Surrogate-model predictions

ML-predicted r2SCAN+rVV10 predicts that Hf(0001) on B-terminated aluminium diboride-type YB2(0001) (remark: this method has passed no lab check, and failed one on pairs that react) has a work of separation (WoS) of 7.56 J/m2. ML-predicted r2SCAN+rVV10 gives MgMoN2(10-12) [P6_3/mmc] covered by YSi2(001) [I4_1/amd] (remark: this method failed a lab check: work of separation) a work of interfacial separation of 2.85 J/m2.